LiMnB₂O₅ [P2₁/c]
functional: ML-r2SCAN+U
formation energy from the elements: -2.4 eV per atom

C₂₈H₂₆N₄O₆ [P1̄]
functional: ML-r2SCAN+rVV10
formation energy from the elements: -0.2 eV per atom